Compound	Symmetry	Functional	Formation energy per atom [eV/atom]
MnV4Ti	C2/m	ML-r2SCAN	0.0
KCsB2Br8	P-3	ML-r²SCAN+rVV10	-1.1